Learned estimates of DFT results for known or invented materials.

ML-r²SCAN with HSE06 band edges predicts that N on O's site in Ca2PtSnO6 (P21/c) (in the growth that favours it most) (remark: further charges may be stable) has a formation energy (E_F = E_g/2) of 4.16 eV.

ML-HSE06 gives RuSr₄O₆ (R3̄c) a predicted energy gap of 2.02 eV.

ML-HSE06 + spin-orbit coupling gives In0.6875Ga0.3125As0.75P0.25/Hg0.25Zn0.1875Mg0.5625S on InP(001) (remark: this method failed a lab check) a valence band offset ΔE_v (positive if lower in the second layer) of 1.33 eV.

ML-r²SCAN gives ZrSrBaCO₆ (P1̄) a formation energy from the elements of -2.98 eV atom⁻¹.

ML-r²SCAN predicts that amorphous silicon barium zirconium oxynitride (Ba/(Si+Ba+Zr) = 0.18, Zr/(Si+Ba+Zr) = 0.17, N/(N+O) = 0.51) (remark: a learned potential made the glass) has a low-frequency dielectric constant of 11.6.

ML-HSE06 predicts that C₁₈H₁₂N₂O₂ (P1̄) has an optical permittivity ε_opt of 3.29.

ML-r²SCAN, from the Fermi surface gives WZrC₂ (R3̄m) a mean plasma frequency of 5.53 eV.

ML-r²SCAN predicts that Mo₇Ni₂Sr₃ (R3̄m) has a predicted energy gap of 0.00 eV.

ML-r²SCAN predicts that WMn on amorphous HfO2 (remark: a learned potential made the glass) has a rigid work of separation of 2.98 J m⁻².

ML-r²SCAN on a learned potential's paths gives Irᵢ migration in IrLi₇O₆ (R3) (ion charge: 2, path: the easiest) a migration barrier of 1.19 eV.

ML-r²SCAN predicts that amorphous magnesium silicon oxynitride (Si/(Mg+Si) = 0.49, N/(N+O) = 0.4) (remark: a learned potential made the glass) has a low-frequency dielectric constant of 9.0.

ML-HSE06 predicts that a-Y₀.₄₉La₀.₃₄Si₀.₁₇O₁.₅₈ (remark: a learned potential made the glass) has a predicted bandgap with tail states of 5.14 eV.

ML-r²SCAN predicts that Zr₅AuB₃ (C2/m) has a rigidity modulus of 77 GPa.

ML-r²SCAN with HSE06 band edges predicts that Y(Ba) in ZnLa₂BaS₅ (I4/mcm) (remark: further charges may be stable) has a (+/0) level relative to the valence band maximum of 2.30 eV.

ML-r²SCAN gives amorphous Mg28W72 (remark: a learned potential made the glass; the modulus is about 15% above a fully relaxed glass's) an elastic modulus of 136 GPa.

ML-r²SCAN+rVV10 predicts that Pnma GeSe(100) on C2/m HgCdO2(11-1) (remark: this method failed a lab check) has a work per unit area to separate the interface into two free surfaces of 0.61 J m⁻².

ML-r²SCAN gives CaBrF (calcium fluoride bromide) (P4/nmm) an electron effective mass m* of 0.61 m_e.

ML-r²SCAN+rVV10 predicts that rutile CoF₂(100)/tetragonal La₂O₂Te(103) (remark: this method failed a lab check) has a work per unit area to separate the interface into two free surfaces of 1.12 J m⁻².

ML-r²SCAN+rVV10 predicts that amorphous Y57Hf43 oxide (remark: a learned potential made the glass) has a formation energy of -3.77 eV atom⁻¹.

ML-r²SCAN+rVV10 gives orthorhombic GeS(100)/tetragonal Bi₂OS₂(001) (remark: this method failed a lab check) a work per unit area to separate the interface into two free surfaces of 0.41 J m⁻².

ML-r²SCAN predicts that Sn₂BaAs₂ (P4₂mc) has an ε_∞ (r2SCAN) of 13.4.

ML-r²SCAN+rVV10 with HSE06 band edges predicts that the fcc Ac(111)/tetragonal CdZnTe₂(001) [zincblende (100)] interface (remark: this method failed a lab check) has an electron Schottky barrier of 0.42 eV.

ML-HSE06 with spin-orbit coupling where it matters gives K2HgPbO4 (I-4) an electron effective mass m* of 0.39 m_e.

an ML model of the study of adsorption in HSE06 (starting from r²SCAN's structures) gives the (110) surface of Ti4CON2 (P4/n) a HSE06-calculated nitrogen adsorption energy ΔE_N of -0.31 eV.